Machine-learning estimates for known or invented materials:

According to ML-r²SCAN, Zr(SeO3)2 (zirconium selenite) (space group Pa-3) has a hydrostatic bulk modulus of 40 GPa.

According to ML-r²SCAN, Ca9Sc3O2 (space group C2/m) has a hydrostatic bulk modulus of 31 GPa.